Estimates, from a fitted model

Each compound, then its ML-estimated band-gap energy [eV]
K1 Sb1 Te3: 0.82
Cr1.95Mo0.05O3: 3.02
RbAs$_{0.3}$Sb$_{0.7}$O$_{2}$: 3.22
orthorhombic Br1 O3 Se1 Sm1 [Pnma, orthorhombic]: 4.43
Cl2 Mg1 O6: 7.81
SbPb$_{3}$Br$_{0.782}$Cl$_{0.138}$O$_{0.06}$: 0.62
EuCdSiTe4: 1.58
Sb1.88Sc0.12Se3: 1.06